Learned estimates of DFT results

ML-r2SCAN+rVV10 run on Rb₂S (P6₃/mmc) finished: electron band mass = 0.32 m0
ML-DFT-r2SCAN run on Li₂CdF₆ (Fm3̄m) finished: electron band mass = 2.8 m0
ML-r2SCAN+rVV10 run on MgHgAs4 (C2) finished: electron band mass = 0.250 m0
ML-DFT-r2SCAN run on Cd₃ZnSe₄ (P4̄3m) finished: electron band mass = 0.107 m0
ML-r2SCAN+rVV10 run on AgNaZrI6 (P-31c) finished: electron band mass = 1.93 m0
ML-DFT-r2SCAN run on Cu₂HgGeS₄ (Pmn2₁) finished: electron band mass = 0.111 m0
ML-r2SCAN+rVV10 run on BaAg₂Se₂ (I4/mmm) finished: electron band mass = 0.203 m0
ML-DFT-r2SCAN run on Ba₂Ca₃O₅ (R3̄m) finished: electron band mass = 0.64 m0